Neural-network predictions for known or invented materials.

When Al5CuZr2 [P4/mmm, No. 123] is calculated with ML-HSE06 hybrid DFT, the predicted bandgap is 0.00 eV.
When Al3Cr9LuS30Tl7 [Pnnm, No. 58] is calculated with ML-HSE06 hybrid DFT, the predicted bandgap is 1.07 eV.
When O2TeTi2 [C2, No. 5] is calculated with ML-HSE06 hybrid DFT, the predicted bandgap is 0.36 eV.
When B2PbS4Te3 [I422, No. 97] is calculated with ML-HSE06 hybrid DFT, the predicted bandgap is 0.88 eV.
We ran ML-HSE06 hybrid DFT on NP3Ra8 [C222, No. 21] and found that its predicted bandgap is 0.00 eV.
We ran ML-HSE06 hybrid DFT on AlB12LiSi2 [P-1, No. 2] and found that its predicted bandgap is 2.01 eV.
We ran an ML model of an optimally tuned hybrid with spin-orbit coupling on ErPS3 [Pmm2, No. 25] (remark: 4f levels left out) and found that its predicted bandgap is 2.39 eV.
When K2Ba2O3 [R-3m] is calculated with ML-HSE06 hybrid DFT, the predicted bandgap is 3.36 eV.
When Cl20Co2FeLi11 [P2_1, No. 4] is calculated with ML-HSE06 hybrid DFT, the predicted bandgap is 2.48 eV.
We ran ML-HSE06 hybrid DFT on RbAlSe2 [R-3m] and found that its predicted bandgap is 2.63 eV.
We ran ML-HSE06 hybrid DFT on Sb3Se6Y [P2_1/m, No. 11] and found that its predicted bandgap is 1.05 eV.
When KV2Br8 [C2/m] is calculated with ML-HSE06 hybrid DFT, the predicted bandgap is 0.00 eV.
When LaScTeO6 [P-31c] is calculated with ML-HSE06 hybrid DFT, the predicted bandgap is 5.31 eV.
We ran ML-HSE06 hybrid DFT on CNiO3 [Pnma, No. 62] and found that its predicted bandgap is 5.05 eV.
We ran ML-HSE06 hybrid DFT on Ca8LaNbO22V4 [P2_1/c, No. 14] and found that its predicted bandgap is 4.55 eV.
We ran ML-G0W0 with spin-orbit coupling on LuSbS4 [I41/amd] and found that its predicted bandgap is 2.27 eV.
When Al12O19Sr [P6_3mc, No. 186] is calculated with ML-HSE06 hybrid DFT, the predicted bandgap is 6.61 eV.
We ran ML-G0W0 with spin-orbit coupling on CsAgMoS4 [I-4] and found that its predicted bandgap is 2.45 eV.
We ran ML-HSE06 hybrid DFT on Cl5Mn2Rb [Cmcm, No. 63] and found that its predicted bandgap is 5.11 eV.
When Ag4ClHg2I7 [P-43m, No. 215] is calculated with ML-HSE06 hybrid DFT, the predicted bandgap is 1.78 eV.
When AuInS2 [Pccm, No. 49] is calculated with ML-HSE06 hybrid DFT, the predicted bandgap is 2.14 eV.
We ran ML-HSE06 hybrid DFT on (NH4)2Zn5(HVO3)6·4H2O [P-1, No. 2] and found that its predicted bandgap is 3.10 eV.
When B3FMg3O9Pd2 [Pnma, No. 62] is calculated with ML-HSE06 hybrid DFT, the predicted bandgap is 3.01 eV.
When Li2Te·2H2O [Cmmm] is calculated with ML-GW (G₀W₀@r²SCAN), the predicted bandgap is 4.94 eV.
We ran ML-HSE06 hybrid DFT on Cl6GeNa2Sn [R3, No. 146] and found that its predicted bandgap is 4.34 eV.
We ran ML-HSE06 hybrid DFT on BiCuMn2Mo4O16 [P2/c, No. 13] and found that its predicted bandgap is 1.89 eV.
When IrSe6Ti2 [C2/m, No. 12] is calculated with ML-HSE06 hybrid DFT, the predicted bandgap is 0.00 eV.
We ran an ML model of an optimally tuned hybrid with spin-orbit coupling on SbSe2Tl [P2_1/m, No. 11] and found that its predicted bandgap is 0.77 eV.
When BaPbHgO2Br2 [P21] is calculated with ML-HSE06 hybrid DFT, the predicted bandgap is 3.71 eV.
When Cu3HfSe4 [P-43m, No. 215] is calculated with ML-HSE06 hybrid DFT, the predicted bandgap is 0.00 eV.
We ran ML-HSE06 hybrid DFT on GeLaLiO4 [C2/m, No. 12] and found that its predicted bandgap is 5.74 eV.
We ran ML-HSE06 hybrid DFT on Ag2Cl6IrTl [R-3, No. 148] and found that its predicted bandgap is 3.25 eV.